Surrogate-model predictions

GaN, mobile interstitial As in charge state +5, wurtzite by surrogate r2SCAN => kinetic barrier to long-range diffusion 2 eV
α-quartz SiO2, Sb substituting for Si and the N_i defect on neighbouring sites by ML-estimated HSE06 => charge-conserving binding energy for Sb_Si(+1) + N_i(0) → Sb_Si–N_i(+1) 0.43 eV
InGaZnO4 (space group P2/m), As on the In sublattice in the first coordination shell of one Mn atom in an interstitial position, an ordered alloy by ML-HSE06 => fixed-charge binding energy for As_In(+2) + Mn_i(+4) → As_In–Mn_i(+6) -1.61 eV
fluorite CaF2, complex of carbon at a calcium site and substitutional sulfur on the fluorine sublattice by surrogate HSE06 (remark: shallow levels aren't counted) => (+3/+2) level measured from the valence band maximum 2.79 eV
diamond cubic Si (space group Fd-3m), B at a site normally held by Si in the first coordination shell of Mg substituting for Si by surrogate HSE06 => pair binding energy (B_Si(-1) + Mg_Si(+1) → B_Si–Mg_Si(0)) 0.78 eV
litharge-type SnO, interstitial W atom in charge state +6 by surrogate r2SCAN => migration barrier 1.5 eV
MgO (space group Fm-3m), diffusing Lu interstitials, q = +1, rock-salt by ML-r2SCAN => kinetic barrier to long-range diffusion 1.33 eV
LaAlO3 (space group R-3c), interstitial Sb diffusion, rhombohedral, charge -1 by estimated r2SCAN => hopping barrier for long-range diffusion 0.87 eV
3C-SiC, first-neighbour pair formed by the Mo_C substitutional defect and the Cl-on-C substitution by ML-predicted HSE06 => binding energy (positive if they attract) (Cl_C(+1) + Mo_C(+1) → Cl_C–Mo_C(+2)) 0.25 eV
monoclinic HfO2 (space group P21/c), Li interstitial as a nearest neighbour of the Be-on-Hf substitution by ML-predicted HSE06 => binding energy (positive if they attract) (Be_Hf(0) + Li_i(+1) → Be_Hf–Li_i(+1)) 1.31 eV
2H-WS2, V_S-Co_i complex by ML-estimated HSE06 => stabilization energy of the pair in v_S(-1) + Co_i(+1) → v_S–Co_i(0) 1.37 eV
zinc-blende AlAs, nearest-neighbor pair of a C interstitial and Ca replacing an Al atom by ML-estimated HSE06 => pair binding energy (Ca_Al(-1) + C_i(+1) → Ca_Al–C_i(0)) 0.93 eV
bulk 2H-WSe2, first-neighbour pair formed by the Fe-on-W substitution and Re on the W sublattice by ML-estimated HSE06 => complex binding energy with E_F at the valence band's top 0.03 eV
TiO2, Au_i, q = -1, rutile by estimated r2SCAN => kinetic barrier to long-range diffusion 1.14 eV
sphalerite ZnTe, extra Cu atom between lattice sites next to Y occupying one Zn site by estimated HSE06 (remark: shallow levels aren't counted) => transition level above valence band (+2/0) 1.56 eV
β-Ga2O3, first-neighbour pair formed by the Li_Ga substitutional defect and an interstitial F atom by surrogate HSE06 (remark: shallow levels aren't counted) => +1/0 ionization level above the VBM 1.04 eV
tetragonal ZrO2, interstitial W atoms carrying total charge +6 by surrogate r2SCAN => activation energy for migration 2.65 eV
C (space group Fd-3m), substitutional O on the C sublattice next to interstitial Ni by surrogate HSE06 (remark: shallow levels aren't counted) => location of ε(-1/-2) above the valence band edge 4.9 eV
zinc-blende SiGe, interstitial F next to interstitial O, an ordered alloy by ML-estimated HSE06 => binding energy (positive if they attract) (F_i(+1) + O_i(0) → F_i–O_i(+1)) 0.53 eV
bixbyite Sc2O3, one Al atom in place of a host Sc atom as a nearest neighbour of the Cu_i defect by estimated HSE06 => charge-conserving binding energy for Al_Sc(0) + Cu_i(+1) → Al_Sc–Cu_i(+1) 0.54 eV
tetragonal SrTiO3, Mn_Ti-Se_O pair by ML-predicted HSE06 => binding energy (positive if they attract) (Mn_Ti(0) + Se_O(+4) → Mn_Ti–Se_O(+4)) 0.44 eV
zinc-blende GaAs (space group F-43m), F at an interstitial site as a nearest neighbour of the Si_Ga substitutional defect by ML-HSE06 => binding energy of the 0 complex 0.49 eV
CdTe (space group F-43m), interstitial Zr atoms [+1], zinc-blende by ML-predicted HSE06 => migration barrier 1.1 eV
germanium, lithium atom at an interstitial site beside substitutional sulfur on the germanium sublattice by ML-HSE06 => defect-pair binding energy for S_Ge(0) + Li_i(+1) → S_Ge–Li_i(+1) 0.61 eV